Estimates, from a fitted model

# ML-estimated highest optical mode frequency [THz]; ML-estimated thermal conductivity [W/(m K)]; ML-estimated formation enthalpy [eV/atom]; ML-estimated volume per atom [Å³]; ML-estimated incompressibility [GPa]
BrH4TaO4 100 1.46 -1.6 12.23 27.4
cesium iron cobalt carbide CsFe0.01Co0.99C2 51 4.56 0.11 23.2 32.4
NbAsO4 28 2.01 -2.2 13.21 57
Co1.091Al1.908O3.8As0.2 23 6.0 -2.7 9.86 201
calcium oxide CaO2 27 5.5 -2.3 12.15 109
GdSbO 13 9.9 -2.4 21.1 69
rubidium palladium selenide Rb2PdSe10 8.4 0.77 -0.43 29.0 17.4
NaScBrCl3 10 1.33 -2.2 27.0 17.6
intermetallic Ni2Pt 7.9 92 -0.09 12.45 217
erbium cobalt bromide Er6CoBr10 7.2 0.77 -1.8 29.4 24.6
As4ClCsFe3Na2O14 28 1.94 -1.7 14.88 58
aluminum copper oxide Al2Cu2O5 (space group No. 33) 26 5.1 -2.3 10.65 118
strontium cobalt oxide SrCoO2 19 3.43 -2.2 14.47 97
samarium calcium manganese oxide Sm2CaMnO6 20 2.05 -3.2 12.37 153
Li11Er2Ta3S16 13 1.02 -1.6 18.05 47.2
BiFePO 18 5.9 -0.79 18.09 65